## Ca10LaMg4Ti4Au (#42)
ML-r2SCAN results
ω_p: 1.72 eV

## MnPt7Ge2 (#139)
ML-r2SCAN results
ω_p: 4.39 eV

## Ni (Fm-3m), dilute Rh solute
ML-r2SCAN results
ΔH_sol (elemental solute reference): 0.18 eV

## Mg2Ti3O8 (#186)
ML-HSE06 with spin-orbit coupling where it matters, over all directions results
CBM effective mass: 2.38 m_0

## Ir(001) on PbF2(111) (fluorite structure)
ML-r²SCAN+rVV10 with HSE06 band edges results
Schottky barrier to the conduction band: 3.01 eV

## Ti4C2O (C2/m)
ML-r2SCAN results
shear modulus μ: 128 GPa

## IrTe2 on AlGaSb2(001)
ML-r2SCAN results
interfacial energy: 0.41 J/m2

## YAlSe3 (#40)
ML-r²SCAN+rVV10 results
remark: without LO-TO splitting
highest-frequency Γ mode without LO–TO splitting: 407 cm-1

## NaBeSb (#194), v_Sb defect
ML-DD-RSH-CAM results
remark: further charges may be stable
(+/0) donor level above the valence band: 1.06 eV

## Ca2Rh2Nb (#15)
ML-r2SCAN results
ω_p: 2.78 eV

## amorphous Hf-Al-O-N (cation ratio Hf:Al = 84:16, N/(N+O) = 0.2)
ML-r²SCAN+rVV10 results
remark: a learned potential made the glass
modulus of elasticity: 161 GPa

## W2B3 (#63), boron vacancy migration, path: the easiest
ML-r²SCAN on a learned potential's paths results
diffusion barrier: 1.04 eV

## Pt3Si/ZnSe(110) contact
ML-r²SCAN with HSE06 band edges results
remark: this method failed a lab check
Schottky barrier to the conduction band: 1.07 eV

## La2Pt4CuGa3 (#115)
ML-r2SCAN results
ω_p: 4.01 eV

## amorphous W-Sc-O-N (cation ratio W:Sc = 95:5, N/(N+O) = 0.13)
ML-r²SCAN+rVV10 results
remark: a learned potential made the glass
gravimetric density: 5.95 g/cm3

## P42/nmc HfO2(001) on Pnma Ca2Ge(100)
ML-r²SCAN+rVV10 with HSE06 band edges results
VBM of the film relative to the substrate: -5.36 eV

## amorphous Ti48La40Cu12 oxide
ML-r²SCAN+rVV10 results
remark: a learned potential made the glass
gravimetric density: 5.26 g/cm3

## Mg3MnZn4Ga4S20 (C2/m), (10-3) surface
ML-r2SCAN results
surface energy σ: 0.39 J/m2

## Pd19In2Tc30Br6 (#2)
ML-r²SCAN+rVV10 results
predicted band-gap energy: 0.00 eV

## Mo, single palladium impurity atom
ML-r2SCAN results
ΔH_sol (elemental solute reference): 0.95 eV

## P63/m Si3N4(11-20) on P63mc CdS(11-20)
ML-r²SCAN+rVV10 with HSE06 band edges results
VBM of the film relative to the substrate: -0.72 eV

## YC2/AlGaSb2(110) contact
ML-r2SCAN results
interfacial energy: -0.03 J/m2

## Si0.59375Ge0.3125Sn0.09375/Si0.5Ge0.5 on InP(001)
ML-HSE06+SOC results
remark: this method failed a lab check
VBM of the first layer relative to the second layer: -0.03 eV

## ScBO3 (#167)
ML-r²SCAN, quasi-harmonic to first order results
α_V/3 at room temperature (r2SCAN): 4.9 ppm/K

## crystalline Y3BeC4 on amorphous ZrO2 with 4.5 O/nm² between them
ML-r2SCAN results
remark: a learned potential made the glass
W_sep (unrelaxed): 3.90 J/m2

## P42/nmc Zn3P2(100)/P42/mnm TiO2(100) junction
ML-r²SCAN+rVV10 with HSE06 band edges results
VBM of the film relative to the substrate: 2.75 eV

## S2FeSi3 (#69), (111) face
ML-RPBE results
RPBE-calculated nitrogen adsorption energy ΔE_N*: -0.12 eV

## K3VO4 (#64)
ML-r²SCAN+U results
shear modulus μ: 15.8 GPa

## Sn in Ag at 700 K
ML-r2SCAN results
GB segregation free energy: -0.14 eV

## amorphous Ge37Se27Te36
ML-r2SCAN results
remark: a learned potential made the glass
dielectric constant κ (static): 18.4

## I4/mmm Ba4As2O(001)/F-43m SiGe(110) junction
ML-r²SCAN+rVV10 with HSE06 band edges results
VBM of the film relative to the substrate: -0.45 eV

## YTi4N5 (#11), v_Ti^{×} defect, under titanium-rich conditions
ML-r2SCAN results
ΔE_f: 2.75 eV